Crystal; Space group; Case; Functional; Remark; Result
K2O2 (dipotassium peroxide); No. 8; -; ML-r2SCAN meta-GGA; without LO-TO splitting; highest phonon wavenumber at q = 0 (without LO–TO splitting) 824 cm-1
monolayer BiOI on RhTe2; -; -; ML-r2SCAN+rVV10; -; unrelaxed W_sep 0.24 J/m2
Si0.03125Ge0.875Sn0.09375/Si0.5625Ge0.4375 on Ge(110); -; -; ML-HSE06+SOC; this method failed a lab check; band offset VBM(Si0.03125Ge0.875Sn0.09375) − VBM(Si0.5625Ge0.4375) 0.53 eV
glassy In0.05Ge0.19Si0.76; -; -; ML-r2SCAN+rVV10; a learned potential made the glass; Young's modulus E 96 GPa
NiZr2Te4; Cm; -; ML-r2SCAN+rVV10; -; estimated band-gap energy 0.00 eV
In(101) on WC-ended W2C(110) (ζ-Fe2N structure); -; -; ML-r2SCAN+rVV10; this method failed a lab check; interfacial work of separation 2.44 J/m2
Pd2S5Sc2; No. 84; neutral S vacancy, S-rich growth conditions; ML-r2SCAN+rVV10; -; defect formation enthalpy ΔH_f 2.23 eV
4H-SiC channel with an a-Lu0.8Mg0.2O1.4 dielectric; -; -; ML-r2SCAN with hybrid band edges; "a learned potential made the glass; this method failed a lab check"; electron injection barrier 0.00 eV
K2MgS4Si; No. 121; -; ML-HSE06 hybrid DFT; -; estimated band-gap energy 4.41 eV
Al3Mg3N3O3Ti2; No. 115; -; ML-r2SCAN meta-GGA; -; estimated band-gap energy 0.00 eV
a-SiO2/tin oxide/a-HfO2 heterostructure with an interlayer cation sheet density of 10.9×10¹⁴ cm⁻²; -; -; ML-r2SCAN meta-GGA; "a learned potential made the glass; this method failed a lab check; the HfO2 is largely crystalline"; ΔV_th -0.016 V
Be2N2O2Zn3; No. 166; -; ML-HSE06 hybrid DFT; -; static k value 11.0
β-zinc molybdenum oxide; -; temp. 300 K; ML-r2SCAN meta-GGA; -; isotopically pure lattice thermal conductivity 3.6 W m⁻¹ K⁻¹
Al2AsCu18Sc3; No. 200; -; ML-DFT (PBEsol); -; resistivity ρ at 300 K 30.3 μΩ·cm
C5Cu8Sc3Ti4Zr2; No. 25; -; ML-r2SCAN meta-GGA; -; modulus of rigidity 72 GPa
Bi2O3 (bismuth trioxide); No. 166; Bi vacancy hopping, ion charge: 3, path: the easiest; ML-r2SCAN+rVV10 on a learned potential's paths; -; migration energy ΔE_m 1.32 eV
CaPt4O9; Pmmn; Ca migration by the vacancy mechanism, charge: 2, path: the easiest; ML-r2SCAN on a learned potential's paths; -; migration energy ΔE_m 1.79 eV
BGeS3Tl; No. 11; antisite S on the B sublattice; ML-HSE06 hybrid DFT; further charges may be stable; charge-state transition level (-/0) referenced to the VBM 0.29 eV
F24Ni4Pu3Zr; No. 148; (10-14) slab, from the bulk band edges; ML-HSE06 hybrid DFT; -; ionization potential 9.51 eV
Al0.1875Ga0.8125N/In0.0625Al0.375Ga0.5625N interface, pseudomorphic on Al0.625Ga0.375N(0001); -; -; ML-HSE06+SOC; this method failed a lab check; band offset VBM(Al0.1875Ga0.8125N) − VBM(In0.0625Al0.375Ga0.5625N) 0.03 eV
glassy Zn0.61Si0.28Zr0.11O1.39; -; -; ML-r2SCAN+rVV10; a learned potential made the glass; Young's modulus E 89 GPa
H3O4Ta; No. 15; H vacancy; ML-r2SCAN with HSE06 band edges; further charges may be stable; charge-state transition level (-/0) referenced to the VBM 1.73 eV
Al2Bi2O19Te5; No. 164; -; ML-TASK; -; estimated band-gap energy 3.58 eV
Ga2GeMgN4; No. 121; Ge vacancy; ML-r2SCAN with HSE06 band edges; further charges may be stable; charge-state transition level (-/0) referenced to the VBM 2.38 eV